Learned estimates of DFT results for known or invented materials

At the ML-r2SCAN on a learned potential's paths level, copper vacancy diffusion in cubic Cu7Ag [Fm-3m, No. 225] (path: the easiest) shows an Em of 0.68 eV.

According to ML-HSE06 on a learned potential's paths, oxygen vacancy diffusion in monoclinic LiGeBO3 [Cc, No. 9] (ion charge: 2, path: the easiest) has an Em of 0.87 eV.